| formula | space group | system | method | migration energy ΔE$_m$ [eV] |
|---|---|---|---|---|
| ZnO$_2$ | P$\bar{3}$m1, trigonal | O vacancy hopping, ion charge: -2, path: the easiest | ML-r²SCAN+U+rVV10 on a learned potential's paths | 1.15 |
| AlPd$_2$Ba$_2$ | Fdd2, orthorhombic | interstitial Pd (Pd$_{i}$) diffusion, path: the easiest | ML-r²SCAN on a learned potential's paths | 0.52 |
| In$_2$Zn$_2$Te$_5$ | C2, monoclinic | interstitial Te (Te$_{i}$) diffusion, path: the easiest | ML-r²SCAN+rVV10 on a learned potential's paths | 0.33 |
| RbTbO2 | P63/mmc | O migration by the vacancy mechanism, charge: -2, path: the easiest | ML-HSE06 on a learned potential's paths | 1.16 |
| Bi$_3$CuY$_5$ | P6$_3$/mcm, hexagonal | Y vacancy hopping, path: the easiest | ML-r²SCAN+rVV10 on a learned potential's paths | 1.12 |
| CaGe2NbO7 | C2 | Ge migration by the interstitial mechanism, charge: 2, path: the easiest | ML-HSE06 on a learned potential's paths | 0.72 |
| Y$_{12}$Si$_5$S$_{28}$ | P3, trigonal | Si vacancy hopping, ion charge: 1, path: the easiest | ML-HSE06 on a learned potential's paths | 1.63 |
| wurtzite-stannite MgCu$_2$SiS$_4$ | - | Cu vacancy hopping, ion charge: 1, path: the easiest | ML-r²SCAN on a learned potential's paths | 0.84 |